Neural-network predictions for known or invented materials (not simulated directly).

We ran an ML model of the study of adsorption in HSE06+D4 (starting from r²SCAN's structures) on the Sc3AlO6(110) surface (space group Cmc21) and found that its ΔE_ads(OH) at the HSE06-D4 level is 1.35 eV.